Estimated by a model fitted to DFT

molybdenum digermanide (001) on top of zirconium diselenide (0001) / ML-r2SCAN+rVV10 (remark: this method failed a lab check: work of separation) / work of separation 0.89 J/m²
Ti<sub>5</sub>Si<sub>4</sub>(001) on top of CaTi<sub>2</sub>O<sub>4</sub>(001) / ML-r2SCAN+rVV10 / work of separation 2.23 J/m²
Zn(0001) on RuO2(110) (rutile structure) / ML-r2SCAN+rVV10 (remark: this method has passed no lab check, and failed one on pairs that react) / work of separation 1.6 J/m²
cadmium telluride (111)A on top of bismuth telluride (0001) / ML-r2SCAN+rVV10 / work of separation 0.34 J/m²
copper(111) on a ζ-Fe2N-type divanadium carbide (111) substrate / ML-r2SCAN+rVV10 (remark: this method has passed no lab check, and failed one on pairs that react) / work of separation 3.16 J/m²
thorium mononitride (100) on top of magnesium germanium phosphide (100) / ML-r2SCAN+rVV10 (remark: this method failed a lab check: work of separation) / work of separation 1.83 J/m²
lanthanum(001) on a N-terminated tantalum nitride (10−12) (tungsten carbide type) substrate / ML-r2SCAN+rVV10 (remark: this method has passed no lab check, and failed one on pairs that react) / work of separation 3.27 J/m²
ScPd<sub>3</sub>(111) on top of monoclinic molybdenum dioxide (10-1) / ML-r2SCAN+rVV10 / work of separation 2.16 J/m²
Pm-3m ZrRu(111) on Fm-3m TbAs(100) / ML-r2SCAN+rVV10 / work of separation 2.74 J/m²
antimony(0001) on a molybdenum disilicide-type molybdenum disilicide (001) substrate / ML-r2SCAN+rVV10 (remark: this method has passed no lab check, and failed one on pairs that react) / work of separation 0.95 J/m²
Fm-3m GeTe(111) on F-43m InAs(111)A / ML-r2SCAN+rVV10 / work of separation 0.86 J/m²
magnesium(0001) on a titanium dioxide (101) (rutile type) substrate / ML-r2SCAN+rVV10 (remark: this method failed a lab check: a work of adhesion's change between two substrates) / work of separation 1.3 J/m²
beryllium(10-11) on top of copper indium diselenide (110) / ML-r2SCAN+rVV10 (remark: this method failed a lab check: work of separation) / work of separation 1.26 J/m²
dicobalt silicide (001) on top of zirconium monosulfide (001) / ML-r2SCAN+rVV10 / work of separation 2.26 J/m²
Fm-3m ZrN(100) on Fm-3m HfB12(100) / ML-r2SCAN+rVV10 / work of separation 2.88 J/m²
PdHg(110) on top of CuAl(11-2) / ML-r2SCAN+rVV10 / work of separation 2.38 J/m²
tantalum monoboride (001) on top of MnPd(101) / ML-r2SCAN+rVV10 / work of separation 3.84 J/m²
aluminum(001) on a titanium dioxide (100) (rutile type) substrate / ML-r2SCAN+rVV10 (remark: this method failed a lab check: a work of adhesion's change between two substrates) / work of separation 1.19 J/m²
HgIn(10-14) on top of tantalum carbide (100) / ML-r2SCAN+rVV10 / work of separation 1.17 J/m²
Ti<sub>3</sub>Ge(101) on top of hafnium diboride (11-20) / ML-r2SCAN+rVV10 / work of separation 4.26 J/m²
molybdenum diphosphide (010) on top of Nb<sub>5</sub>N<sub>6</sub>(10-12) / ML-r2SCAN+rVV10 / work of separation 1.39 J/m²
strontium cyanamide (01-12) on top of ScAlN<sub>2</sub>(110) [wurtzite (10-10)] / ML-r2SCAN+rVV10 / work of separation 1.24 J/m²
Gd<sub>2</sub>BiO<sub>2</sub>(103) on top of RbTmS<sub>2</sub>(10-14) / ML-r2SCAN+rVV10 (remark: this method failed a lab check: work of separation) / work of separation 1.2 J/m²
Bi<sub>4</sub>Se<sub>3</sub>(0001) on top of calcium iodide (0001) / ML-r2SCAN+rVV10 (remark: this method failed a lab check: work of separation) / work of separation 0.24 J/m²